Estimated by a model fitted to DFT

Within estimated HSE06, C at a Hf site beside As substituting for Hf in polar orthorhombic HfO2 (remark: shallow levels aren't counted) is found to have a transition level below conduction band (+1/-1) of 2.79 eV.
Within ML-HSE06, a complex of calcium at a beryllium site and sodium replacing a beryllium atom in wurtzite BeO (P63mc) is found to have a binding energy of the complex formed via Ca_Be(+1) + Na_Be(0) → Ca_Be–Na_Be(+1) of 0.76 eV.
The O vacancy paired with a Ga interstitial in InGaZnO4 (P2/m) (an ordered alloy) was studied in estimated HSE06 (remark: shallow levels aren't counted), where its transition level above valence band (+2/+1) equals 2.56 eV.
Within estimated HSE06, B on Ga's site next to interstitial Cl in ZB GaAs (remark: shallow levels aren't counted) is found to have a transition level above valence band (0/-1) of 0.8 eV.
Ba replacing a Zr atom next to Sr in place of one Zr atom in monoclinic ZrO2 was studied in surrogate HSE06 (remark: shallow levels aren't counted), where its (-2/-4) level measured from the valence band maximum equals 2.21 eV.
Within estimated HSE06, the 1NN complex of Ge occupying one Al site with a single Sn atom replacing Al in α-Al2O3 (remark: shallow levels aren't counted) is found to have a ε(-2/-4) − E_V of 7.93 eV.
A single Mg atom replacing In adjacent to Na at a site normally held by In in bixbyite In2O3 (Ia-3) was studied in estimated HSE06 (remark: shallow levels aren't counted), where its charge transition level (+1/0) below the conduction band minimum equals 2.18 eV.
Within surrogate HSE06, a complex of O in place of one Si atom and a Be interstitial in 3C-SiC (F-43m) is found to have a pair binding energy (O_Si(0) + Be_i(0) → O_Si–Be_i(0)) of 2.54 eV.